# Properties predicted by machine learning for materials that may not exist

[ML-r²SCANh] Nd3Y5SiO14 [P3, trigonal] (remark: without LO-TO splitting): top optical phonon = 861 cm-1
[ML-r2SCAN meta-GGA] Ca4RhNb6 [R-3c, rhombohedral] (remark: without LO-TO splitting): top optical phonon = 250 cm-1
[ML-r2SCAN meta-GGA] Ca3TiSi3Sn2O14 [P-3, trigonal] (remark: without LO-TO splitting): top optical phonon = 1011 cm-1
[ML-r²SCAN+rVV10] CaSrCrSnN [P21/m, monoclinic] (remark: without LO-TO splitting): top optical phonon = 648 cm-1
[ML-r²SCAN+rVV10] BaZn2As2 [Fddd, orthorhombic] (remark: without LO-TO splitting): top optical phonon = 228 cm-1
[ML-r2SCAN meta-GGA] K2GeO3 [Cmcm, orthorhombic] (remark: without LO-TO splitting): top optical phonon = 827 cm-1
[ML-r²SCAN+rVV10] Al3AsOSe2 [Cm, monoclinic] (remark: without LO-TO splitting): top optical phonon = 736 cm-1
[ML-r²SCAN+U] Mg3Be6V6Hg2O26 [Cmcm, orthorhombic] (remark: without LO-TO splitting): top optical phonon = 1037 cm-1